Surrogate-model predictions

estimated HSE06 gives a Be atom occupying an Al site paired with a Cu interstitial in α-Al2O3 (remark: shallow levels aren't counted) a 0/-2 thermodynamic level (from VBM) of 7.64 eV. ML-predicted HSE06 predicts that the N_C-O_C pair in C [Fd-3m] has an energy released by the reaction N_C(0) + O_C(0) → N_C–O_C(0) of 3.74 eV. ML-predicted HSE06 gives the B_Si-Te_O pair in HfSiO4 [I41/amd] a binding energy (positive if they attract) (between neutral defects) of 2.75 eV. ML-estimated HSE06 predicts that a nearest-neighbor pair of a Ni interstitial and interstitial Cl in wurtzite ZnO [P63mc] has a charge-neutral pair binding energy of 0.29 eV. ML-predicted HSE06 predicts that carbon replacing an oxygen atom next to silicon on the lanthanum site in A-La2O3 (remark: shallow levels aren't counted) has a ε(+3/+1) − E_V of 3.18 eV. estimated r2SCAN predicts that the interstitial Ga atom with charge +1 in bixbyite In2O3 has an activation energy for migration of 1.28 eV. estimated HSE06 predicts that S on Ge's site next to interstitial O in diamond-cubic Ge [Fd-3m] has a binding energy with pair and constituents neutral of 0.62 eV. ML-HSE06 gives N on O's site next to Na on Si's site in α-quartz SiO2 a binding energy of the -1 complex of 2.8 eV.